{"formula": "BaEu(OH)2Cl2", "sg": "P3m1", "xc": "ML-HSE06", "estimated band gap [eV]": 2.41}
{"formula": "Zn2GaNbN4", "sg": "I-4", "xc": "ML-GW (G₀W₀@r2SCAN)", "estimated band gap [eV]": 3.37}
{"formula": "Y4SiTe3", "sg": "P2/c", "xc": "ML-HSE06", "estimated band gap [eV]": 0.00}
{"formula": "Y3Se2OF3", "sg": "Pm", "xc": "ML-HSE06", "estimated band gap [eV]": 3.33}
{"formula": "Ga2AlSbTe6", "sg": "Cm", "xc": "ML-HSE06", "estimated band gap [eV]": 1.17}
{"formula": "GdRhCl6", "sg": "C2", "xc": "ML-HSE06", "estimated band gap [eV]": 3.38}
{"formula": "CdAlSiAs3", "sg": "I-42d", "xc": "ML-HSE06", "estimated band gap [eV]": 1.77}
{"formula": "Ba3CaTiBi2TeO8", "sg": "I4", "xc": "ML-G0W0 with spin-orbit coupling", "estimated band gap [eV]": 2.19}
{"formula": "LiZrPtIn", "sg": "F-43m", "xc": "ML-GW (G₀W₀@r2SCAN)", "estimated band gap [eV]": 1.38}
{"formula": "AsSCN", "sg": "P63mc", "xc": "ML-GW (G₀W₀@HSE06)", "estimated band gap [eV]": 3.72}
{"formula": "Rb5AuI4", "sg": "C2/m", "xc": "ML-HSE06", "estimated band gap [eV]": 4.13}
{"formula": "K4BrO5", "sg": "I4", "xc": "ML-HSE06", "estimated band gap [eV]": 2.07}
{"formula": "Co3InO6", "sg": "Pcca", "xc": "ML-HSE06", "estimated band gap [eV]": 3.30}
{"formula": "CaMgMo4", "sg": "F-43m", "xc": "ML-HSE06", "estimated band gap [eV]": 0.00}
{"formula": "Hg2Pb30O46(O2)", "sg": "P1", "xc": "ML-HSE06", "estimated band gap [eV]": 1.84}
{"formula": "LiMnPdAs2", "sg": "I-4m2", "xc": "ML-HSE06", "estimated band gap [eV]": 0.00}